Properties predicted by machine learning for real and hypothetical materials (not first-principles results):

- monoclinic C13H11N3O7 in P21: ML-r²SCAN+SOC spin splitting ΔEVB 0.01 meV
- YTaCdO5 in I41/a: ML-r²SCAN+SOC spin splitting ΔEVB 0.00 meV
- orthorhombic CrCu2BaS4 in I222: ML-r²SCAN+SOC spin splitting ΔEVB 0.11 meV
- orthorhombic ZnCa2P2 in Cmc21: ML-r²SCAN+SOC spin splitting ΔEVB 0.00 meV
- monoclinic NbTaRaO6 in P2/c: ML-r²SCAN+SOC spin splitting ΔEVB 0.00 meV
- orthorhombic CsMoO6P in Pnma: ML-r²SCAN+SOC spin splitting ΔEVB 0.00 meV
- EuAlGaGe2 in C2: ML-r²SCAN+SOC spin splitting ΔEVB 14.61 meV
- SnSb2Te5 in P1: ML-r²SCAN+SOC spin splitting ΔEVB 88.44 meV
- monoclinic Rb6Sb13OsS22 in C2/m: ML-r²SCAN+SOC spin splitting ΔEVB 0.00 meV
- K6NbSeIBr8 in P2/c: ML-r²SCAN+SOC spin splitting ΔEVB 0.00 meV
- La2PtS6 in C2/m: ML-r²SCAN+SOC spin splitting ΔEVB 0.00 meV
- triclinic Au2BaSiSe3S in P1: ML-r²SCAN+SOC spin splitting ΔEVB 23.92 meV
- tetragonal Cu4NiF10 in I4/mmm: ML-r²SCAN+SOC spin splitting ΔEVB 0.00 meV
- hexagonal HfAg2O3 in P63: ML-r²SCAN+SOC spin splitting ΔEVB 12.95 meV
- triclinic C13H9ClN2O2P in P-1: ML-r²SCAN+SOC spin splitting ΔEVB 0.00 meV
- monoclinic N2H8CrO4 in C2/m: ML-r²SCAN+SOC spin splitting ΔEVB 0.00 meV